{"formula": "B3H5NO3", "sg": "P21/c, monoclinic", "xc": "ML-r2SCAN+rVV10", "single-crystal elastic constant C33 [GPa]": 37}